Estimates for ideal, clean interfaces

crystal; functional; remark; work of separation [J/m²]
Pb₂OClF(010) with a MgSe₂(100) overlayer; estimated r2SCAN+rVV10; -; 0.35
Pmmn Cu3Sn(001) on R-3m NaTlO2(10-14); estimated r2SCAN+rVV10; this method failed a lab check: work of separation; 0.81
MnSb(10-10) with a V₃B₄(110) overlayer; estimated r2SCAN+rVV10; -; 2.47
Ir₂Si(100) with a LaPt₂(100) overlayer; estimated r2SCAN+rVV10; -; 3.82
La₂SiO₅(010) with a Na₂HgO₂(110) overlayer; estimated r2SCAN+rVV10; -; 0.96
Ru(0001)–MoB₂(10−14) interface; estimated r2SCAN+rVV10; this method has passed no lab check, and failed one on pairs that react; 4.28
CuPd(110)–LaScO₃(010) interface; estimated r2SCAN+rVV10; this method failed a lab check: a work of adhesion's change between two substrates; 1.37
Im-3m Ta(110) on Pm-3m CoGa(111); estimated r2SCAN+rVV10; -; 4.88
Hf₂S(0001) with a ThIr₅(11-21) overlayer; estimated r2SCAN+rVV10; -; 5.42
Cu₂CdSnTe₄(001) with a Ge(100) overlayer; estimated r2SCAN+rVV10; -; 0.98
Pd(001)–LaGaO₃(120) interface; estimated r2SCAN+rVV10; this method failed a lab check: a work of adhesion's change between two substrates; 1.42
I41/amd YSi2(001) on I-4 ZnAl2Te4(100); estimated r2SCAN+rVV10; this method failed a lab check: work of separation; 0.3
Mo₃Si(111) with an Ir₄Si₅(001) overlayer; estimated r2SCAN+rVV10; -; 4.84
Zn(0001) with a TiO(001) overlayer; estimated r2SCAN+rVV10; -; 1.77
YbIn(100) with a Cu₃Au(111) overlayer; estimated r2SCAN+rVV10; -; 2.51
cubic La(110) with an Al(110) overlayer; estimated r2SCAN+rVV10; -; 2.31